Estimates from a network trained on simulations for real and hypothetical materials (not simulated directly):

crystal & symmetry & case & theory & result \\
\hline
ZnI$_{2}$ & P4$_{2}$/nmc, no. 137 & absolute temperature 300 K & ML-r2SCAN+rVV10 & tunnelling percent of conductivity 3.3 \\
Mg$_{4}$P$_{6}$N$_{12}$O & I-43m, no. 217 & - & ML-r2SCAN & electron polaron binding 133 meV \\